1. 4H-SiC/a-Y0.6Ge0.4O1.7 interface: ML-r2SCAN with hybrid band edges (remark: a learned potential made the glass; this method failed a lab check) conduction band offset (CBO, Y0.6Ge0.4O1.7 relative to 4H-SiC) 0.25 eV
2. 4H-SiC/a-Al0.9Zr0.1O1.55 interface: ML-r2SCAN with hybrid band edges (remark: a learned potential made the glass; this method failed a lab check) conduction band offset (CBO, Al0.9Zr0.1O1.55 relative to 4H-SiC) 1.16 eV
3. GaN/a-Ba0.7Ta0.3O1.45 interface: ML-r2SCAN with hybrid band edges (remark: a learned potential made the glass; this method failed a lab check) conduction band offset (CBO, Ba0.7Ta0.3O1.45 relative to GaN) 1.55 eV
4. GaSb/a-BYO3 interface: ML-r2SCAN with hybrid band edges (remark: a learned potential made the glass; this method failed a lab check) conduction band offset (CBO, BYO3 relative to GaSb) 2.93 eV
5. SiGe/a-Al0.8Si0.2O0.64N0.64 interface: ML-r2SCAN with hybrid band edges (remark: a learned potential made the glass; this method failed a lab check) conduction band offset (CBO, Al0.8Si0.2O0.64N0.64 relative to SiGe) 1.75 eV
6. GaN/a-Al0.8V0.2O1.7 interface: ML-r2SCAN with hybrid band edges (remark: a learned potential made the glass; this method failed a lab check) conduction band offset (CBO, Al0.8V0.2O1.7 relative to GaN) 1.65 eV
7. Si/a-Zr0.7Si0.3O1.71N0.19 interface: ML-r2SCAN with hybrid band edges (remark: a learned potential made the glass; this method failed a lab check) conduction band offset (CBO, Zr0.7Si0.3O1.71N0.19 relative to Si) 1.24 eV
8. amorphous Be0.9Dy0.1O0.64N0.27 on GaN: ML-r2SCAN with hybrid band edges (remark: a learned potential made the glass; this method failed a lab check; 4f levels left out) conduction band offset (CBO, Be0.9Dy0.1O0.64N0.27 relative to GaN) 2.17 eV
9. GaN/a-Si0.6B0.4O0.72N0.72 interface: ML-r2SCAN with hybrid band edges (remark: a learned potential made the glass; this method failed a lab check) conduction band offset (CBO, Si0.6B0.4O0.72N0.72 relative to GaN) 3.54 eV
10. monolayer WSe2/a-Zr0.8Si0.2O2 interface: ML-r2SCAN with hybrid band edges (remark: a learned potential made the glass; this method failed a lab check) conduction band offset (CBO, Zr0.8Si0.2O2 relative to WSe2) 1.12 eV
11. GaSb/a-Pr0.7Si0.3O1.65 interface: ML-r2SCAN with hybrid band edges (remark: a learned potential made the glass; this method failed a lab check; 4f levels left out) conduction band offset (CBO, Pr0.7Si0.3O1.65 relative to GaSb) 2.62 eV
12. InP/a-Ge0.6Al0.4O1.1N0.47 interface: ML-r2SCAN with hybrid band edges (remark: a learned potential made the glass; this method failed a lab check) conduction band offset (CBO, Ge0.6Al0.4O1.1N0.47 relative to InP) 1.66 eV
13. GaN/a-Si0.6Sr0.4O0.97N0.42 interface: ML-r2SCAN with hybrid band edges (remark: a learned potential made the glass; this method failed a lab check) conduction band offset (CBO, Si0.6Sr0.4O0.97N0.42 relative to GaN) 2.35 eV
14. GaN/a-Ba0.9Lu0.1O1.05 interface: ML-r2SCAN with hybrid band edges (remark: a learned potential made the glass; this method failed a lab check) conduction band offset (CBO, Ba0.9Lu0.1O1.05 relative to GaN) 0.78 eV
15. InGaAs2/a-Y0.9Ge0.1O1.55 interface: ML-r2SCAN with hybrid band edges (remark: a learned potential made the glass; this method failed a lab check) conduction band offset (CBO, Y0.9Ge0.1O1.55 relative to InGaAs2) 2.56 eV
16. 4H-SiC/a-Al0.8Ca0.2O1.4 interface: ML-r2SCAN with hybrid band edges (remark: a learned potential made the glass; this method failed a lab check) conduction band offset (CBO, Al0.8Ca0.2O1.4 relative to 4H-SiC) 0.87 eV
17. GaAs/a-GaN interface: ML-r2SCAN with hybrid band edges (remark: a learned potential made the glass; this method failed a lab check) conduction band offset (CBO, GaN relative to GaAs) 0.22 eV
18. InGaAs2/a-Ga0.8Y0.2O1.29N0.14 interface: ML-r2SCAN with hybrid band edges (remark: a learned potential made the glass; this method failed a lab check) conduction band offset (CBO, Ga0.8Y0.2O1.29N0.14 relative to InGaAs2) 1.16 eV
19. 4H-SiC/a-Al0.7Zr0.3O1.65 interface: ML-r2SCAN with hybrid band edges (remark: a learned potential made the glass; this method failed a lab check) conduction band offset (CBO, Al0.7Zr0.3O1.65 relative to 4H-SiC) 0.99 eV
20. InP/a-Hf0.6Pr0.4O1.8 interface: ML-r2SCAN with hybrid band edges (remark: a learned potential made the glass; this method failed a lab check; 4f levels left out) conduction band offset (CBO, Hf0.6Pr0.4O1.8 relative to InP) 2.60 eV
21. amorphous AlGaO3 on monolayer MoS2: ML-r2SCAN with hybrid band edges (remark: a learned potential made the glass; this method failed a lab check) conduction band offset (CBO, AlGaO3 relative to MoS2) 1.02 eV
22. monolayer WSe2/a-N0.7Ga0.3O2.2 interface: ML-r2SCAN with hybrid band edges (remark: a learned potential made the glass; this method failed a lab check) conduction band offset (CBO, N0.7Ga0.3O2.2 relative to WSe2) 0.66 eV
23. amorphous Zr1O1.45N0.36 on 4H-SiC: ML-r2SCAN with hybrid band edges (remark: a learned potential made the glass; this method failed a lab check) conduction band offset (CBO, Zr1O1.45N0.36 relative to 4H-SiC) -0.19 eV
24. monolayer MoS2/a-Hf0.9Al0.1O1.95 interface: ML-r2SCAN with hybrid band edges (remark: a learned potential made the glass; this method failed a lab check) conduction band offset (CBO, Hf0.9Al0.1O1.95 relative to MoS2) 2.35 eV